Estimates, from a fitted model

# ML-estimated volume per atom [Å³ per atom]; ML-estimated formation enthalpy [eV/atom]
NdPaCd2O6 | 14.32, -2.83
K2Th7Se15 | 26.9, -1.95
U2InIr2 | 21.0, -0.61
U2GeH4O10 | 12.77, -2.24
PoCd3Pd2 | 20.8, -0.40
K2U2BeSe3O17 | 15.59, -2.00
ThTiSi | 21.5, -0.67
plutonium(III) bromide (PuBr3) | 29.3, -2.03
Cr3NpN4 | 10.01, -0.93
NpTi4H8Br2O3 | 12.24, -1.36
NpTlS2O8 (space group P-1) | 14.72, -1.91
Rb3LiTh2O6 (space group C2/c) | 18.12, -2.89
UP0.4V1.6H2CO7 | 11.69, -2.25
CsNp3Br4O7 | 23.1, -2.63
Np5H5BrN2 (space group No. 14) | 15.18, -0.97
U3Te3Cr4As5 | 21.1, -0.70